Estimates for ideal, clean interfaces

estimated r2SCAN+rVV10 gives inverse perovskite Ti3InN(100)/cubic AlAs(110) (remark: this method failed a lab check: work of separation) an interfacial work of separation of 1.99 J m-2.
estimated r2SCAN+rVV10 gives face-centered cubic Pd(110)/hexagonal NiSb(10-10) an interfacial work of separation of 2.98 J m-2.
estimated r2SCAN+rVV10 predicts that MAX-phase Zr2InN(0001)/α-Ga(001) has an interfacial work of separation of 3.59 J m-2.
estimated r2SCAN+rVV10 predicts that tetragonal LaCuOSe(101)/emplectite BiCuS2(001) has an interfacial work of separation of 0.7 J m-2.
estimated r2SCAN+rVV10 predicts that body-centered cubic Li(110)/monoclinic AlNbO4(001) (remark: this method failed a lab check: work of separation) has an interfacial work of separation of 1.14 J m-2.
estimated r2SCAN+rVV10 predicts that tetragonal Ni3P(110)/face-centered cubic Al(111) has an interfacial work of separation of 2.83 J m-2.
estimated r2SCAN+rVV10 gives Fm-3m TiC(100) on F-43m BP(110) (remark: this method failed a lab check: work of separation) an interfacial work of separation of 1.82 J m-2.
estimated r2SCAN+rVV10 predicts that the Cd(0001)/rock salt-type LiF(001) interface (remark: this method failed a lab check: a work of adhesion's change between two substrates) has an interfacial work of separation of 0.28 J m-2.
estimated r2SCAN+rVV10 gives FeB-type TiB(101)/orthorhombic RuGa2(111) (remark: this method failed a lab check: work of separation) an interfacial work of separation of 3.9 J m-2.
estimated r2SCAN+rVV10 gives trigonal Zr5Te6(11-20)/body-centered cubic W(100) an interfacial work of separation of 3.44 J m-2.
estimated r2SCAN+rVV10 predicts that orthorhombic Y3Ge5(001)/tetragonal Ba2ZrO4(001) (remark: this method failed a lab check: work of separation) has an interfacial work of separation of 0.68 J m-2.
estimated r2SCAN+rVV10 gives P6/mmm YbSi2(11-20) on Cmcm HfTe5(010) an interfacial work of separation of 0.52 J m-2.
estimated r2SCAN+rVV10 predicts that tetragonal TaAs(101)/cubic Li2S(111) (remark: this method failed a lab check: work of separation) has an interfacial work of separation of 0.4 J m-2.
estimated r2SCAN+rVV10 predicts that tetragonal Sr4As2O(101)/cubic BaF2(111) has an interfacial work of separation of 0.56 J m-2.
estimated r2SCAN+rVV10 predicts that the Pt(001)/Ga2O3(0001) (corundum type) interface (remark: this method failed a lab check: a work of adhesion's change between two substrates) has an interfacial work of separation of 1.34 J m-2.
estimated r2SCAN+rVV10 gives tetragonal TiAl3(101)/cubic LuMg(100) an interfacial work of separation of 3 J m-2.